A fitted model's guesses for known or invented materials.

compound, theory, n-type Schottky barrier [eV]
In(101) on LaScO3(100) (orthorhombic perovskite structure), ML-r2SCAN+rVV10 with HSE06 band edges, 2.1
cobalt(0001)/zinc blende-type boron nitride (110), ML-r2SCAN+rVV10 with HSE06 band edges, 3.0
Pt3Sn(111) on ZrO2(111) (baddeleyite structure), ML-r2SCAN+rVV10 with HSE06 band edges, 1.8
TiAl(101) on SrO(110) (rock salt structure), ML-r2SCAN+rVV10 with HSE06 band edges, 0.7
cobalt(0001)/lithium gallate (100), ML-r2SCAN+rVV10 with HSE06 band edges, 1.7
copper(111)/zinc tungstate (010), ML-r2SCAN+rVV10 with HSE06 band edges, 0.7
nickel monoaluminide (110)/niobium pentoxide (111), ML-r2SCAN+rVV10 with HSE06 band edges, 0.4
palladium(111)/4H-type silicon carbide (11−20), ML-r2SCAN+rVV10 with HSE06 band edges, 1.8
Cu₃Au(111)/tungsten trioxide (010), ML-r2SCAN+rVV10 with HSE06 band edges, 0.0
Ag(111) on ScPO4(100) (zircon structure), ML-r2SCAN+rVV10 with HSE06 band edges, 2.0
vanadium(110)/Si-ended lanthanum oxyorthosilicate (010), ML-r2SCAN+rVV10 with HSE06 band edges, 1.7
lithium(110)/gallium nitride (11−20), ML-r2SCAN+rVV10 with HSE06 band edges, 1.1
bismuth(0001)/sodium tantalate (120), ML-r2SCAN+rVV10 with HSE06 band edges, 0.2
Cu(111) on MgGa2O4(001) (spinel structure), ML-r2SCAN+rVV10 with HSE06 band edges, 1.7
Cu(111) on Si3N4(10−10) (β-silicon nitride structure), ML-r2SCAN+rVV10 with HSE06 band edges, 3.7
bismuth(0001)/magnesium oxide (110), ML-r2SCAN+rVV10 with HSE06 band edges, 3.7